Estimates, from a fitted model

Columns: ML-estimated enthalpy of formation ΔH_f [eV/atom]; ML-estimated Debye temperature Θ_D [K]
Br1 Ca1 H1 O1 is -2.2, 260
Sn1.03Te0.97Pr0.03 (Fm-3m, cubic) is -0.33, 197
RuBr4 is -0.39, 128
Ru3 Si1 Ti2 is -0.8, 500
F7 O3 Pb2 Sb3 is -2.1, 201
FeBi is 0.14, 202
HfAl0.71Zn2.29 (Pm-3m) is -0.36, 336
platinum monohydride is 0.09, 262
Br1 Co2 Nd1 O7 Tb2 is -2.7, 358
TaCr7 intermetallic is 0.02, 536
H1 Mg1 O1 is -1.9, 621
Co2Mo intermetallic (P6/mmm, hexagonal) is -0.03, 483
HBrO3 is -0.25, 247
Mo2 O8 Pd1 is -1.5, 292
La3Mn is -0.05, 152
cesium antimonide CsSb7 is -0.13, 137